Surrogate-model predictions for known or invented materials (not simulated directly):

When MoC(11$\bar{2}$0) deposited on BaHI(001) is calculated with ML-r²SCAN+rVV10 with HSE06 band edges (remark: this method failed a lab check), the electron barrier is 1.21 eV.
When Na4Li6Ti3Si2O15 [P-1] is calculated with ML-r²SCAN+U, with HSE06's ε∞, the static permittivity is 15.7.
When CaMg(SnO$_{3}$)$_{2}$ [R$\bar{3}$] is calculated with ML-r²SCAN, the static permittivity is 9.7.
When the (11$\bar{2}$0) face of Mg$_{5}$MnSb$_{4}$ [P3m1] (from the bulk band edges) is calculated with ML-r²SCAN, the ionization potential is 4.38 eV.
When Sr2AlVO6 [C2/m] is calculated with ML-r²SCAN+U, the mean electron mass is 1.55 electron masses.
We ran ML-r²SCAN+rVV10 on a stack of two Nb$_{2}$PdS$_{6}$ monolayers (remark: this method failed a lab check) and found that its work of separation is 0.350 J/m².
When a neutral oxygen vacancy defect (Vac$_{O}$) in CaGaAsO$_{5}$ [P3$_{1}$] (O-rich) is calculated with ML-r²SCAN, the defect formation energy is 2.22 eV.
When (Dy,Li)O$_{x}$-inserted amorphous SiO$_{2}$/HfO$_{2}$ (inserted cations: 75% Dy, 25% Li) is calculated with ML-r²SCAN (remark: a learned potential made the glass; this method failed a lab check; the HfO2 is largely crystalline), the threshold shift is -0.568 V.
When Ba7Fe3O15 [P1] is calculated with ML-r²SCAN, the mean electron mass is 13.3 electron masses.
We ran ML-r²SCAN on HfZnF$_{2}$ [C2/m] and found that its plasma energy in r2SCAN is 3.22 eV.
We ran an ML model of a learned potential on amorphous 36.6Y$_{2}$O$_{3}$–26Al$_{2}$O$_{3}$–37.4TeO$_{2}$ (mol%) and found that its density is 4.56 g/cm³.
We ran ML-r²SCAN on crystalline HfTaN2 on amorphous HfO2 with 7 O/nm² between them (remark: a learned potential made the glass) and found that its unrelaxed work of separation is 5.05 J/m².